Surrogate-model predictions

ML-predicted HSE06 gives Sc substituting for Al as a nearest neighbour of a single Fe atom replacing Al in sapphire (Al2O3) a neutral binding energy of 0.14 eV.
ML-estimated HSE06 predicts that I at a site normally held by O as a nearest neighbour of the O interstitial in quartz (SiO2) [P3221] has a binding energy (positive if they attract) (I_O(+2) + O_i(+1) → I_O–O_i(+3)) of 1.34 eV.
estimated HSE06 gives one S atom in place of a host Ge atom and interstitial O side by side in germanium a defect-pair binding energy for S_Ge(0) + O_i(0) → S_Ge–O_i(0) of 0.62 eV.
ML-estimated HSE06 hybrid DFT gives the complex formed by a nitrogen dopant on an oxygen site and a vanadium interstitial defect in hafnia [Pca2_1, no. 29] a binding energy of the complex for neutral defects (energy cost of separating the pair) of 3 eV.
ML-estimated HSE06 gives one O atom in place of a host N atom as a nearest neighbour of Br substituting for N in cubic BN a binding energy of the pair in charge state +3 of -1.42 eV.
ML-predicted HSE06 gives the first-neighbour pair formed by Si on the N sublattice and the Ca-on-Al substitution in wurtzite AlN [P63mc] a binding energy of the +2 complex of 2.85 eV.
ML-HSE06 predicts that the B_Zn substitutional defect adjacent to the S_Se substitutional defect in zinc-blende ZnSe [F-43m] has a Fermi-level-dependent binding energy at the conduction band's bottom of 0.22 eV.
surrogate HSE06 predicts that Zn occupying one Ti site and an extra C atom between lattice sites on neighbouring sites in anatase TiO2 has a binding energy evaluated at the conduction band's bottom of 0.54 eV.
surrogate HSE06 predicts that Be on Zr's site next to Sc on Si's site in zircon, ZrSiO4 has an energy lowering upon pairing, Be_Zr(-1) + Sc_Si(-1) → Be_Zr–Sc_Si(-2) of 0.72 eV.
estimated HSE06 predicts that C on O's site next to Re on Sc's site in bixbyite Sc2O3 has an energy gain upon C_O(-1) + Re_Sc(+1) → C_O–Re_Sc(0) of 2.68 eV.
ML-predicted HSE06 predicts that Na on Ga's site next to interstitial Ga in wurtzite GaN [P63mc] has a fixed-charge binding energy for Na_Ga(-1) + Ga_i(+3) → Na_Ga–Ga_i(+2) of 3.86 eV.
ML-estimated HSE06 gives C replacing an O atom beside As at an O site in litharge-type SnO a complex binding energy, As_O(-1) + C_O(+4) + 2 h⁺ → As_O–C_O(+5) of 1.93 eV.
surrogate HSE06 predicts that the Sb_W substitutional defect immediately neighbouring one Sr atom in place of a host W atom in bulk 2H-WSe2 has a binding energy (positive if they attract) (Fermi level at the valence band's top) of 0.7 eV.
ML-predicted HSE06 predicts that a vacancy of F next to interstitial Cl in CaF2 [Fm-3m] has a binding energy of the +2 complex of 0.16 eV.
estimated HSE06 gives a nearest-neighbor pair of a H_i interstitial and arsenic in place of one oxygen atom in monoclinic ZrO2 a binding energy with the Fermi level at the conduction band's bottom of 0.12 eV.
ML-HSE06 predicts that B at a Si site paired with Ge on the C site in 4H-SiC has a E_B (neutral) of 1.86 eV.
estimated HSE06 predicts that Ga on Si's site next to Nb on Si's site in β-Si3N4 has an association energy for Ga_Si(0) + Nb_Si(+1) → Ga_Si–Nb_Si(+1) of 0.17 eV.
ML-estimated HSE06 predicts that La on Be's site next to Sc on Be's site in wurtzite BeO has a pair binding energy (La_Be(0) + Sc_Be(-1) → La_Be–Sc_Be(-1)) of 1.87 eV.
ML-predicted HSE06 predicts that substitutional Nb on the Mo site and the Y-on-Mo substitution side by side in molybdenite (MoS2) [P63/mmc] has a binding energy (positive if they attract) (Nb_Mo(-1) + Y_Mo(-1) → Nb_Mo–Y_Mo(-2)) of -0.49 eV.
surrogate HSE06 predicts that Si on Te's site next to a vacancy of Te in zinc-blende CdTe [F-43m] has an energy released by the reaction Si_Te(-2) + v_Te(+2) → Si_Te–v_Te(0) of 1.08 eV.
ML-predicted HSE06 gives the nearest-neighbour configuration of Na at a site normally held by Al and one K atom in an interstitial position in rhombohedral LaAlO3 a binding energy of the +2 complex of 0.27 eV.
surrogate HSE06 gives Nb on B's site next to interstitial N in c-BAs a complex binding energy, Nb_B(+1) + N_i(-1) → Nb_B–N_i(0) of 1.22 eV.
surrogate HSE06 predicts that a nearest-neighbor pair of the arsenic vacancy and a manganese atom occupying an aluminum site in zinc-blende AlAs has a binding energy (positive if they attract) (Fermi level at mid-gap) of 1.21 eV.
ML-estimated HSE06 gives the first-neighbour pair formed by a single Cr interstitial and Zr on the La sublattice in hexagonal La2O3 [P-3m1] a neutral complex dissociation energy of 0.85 eV.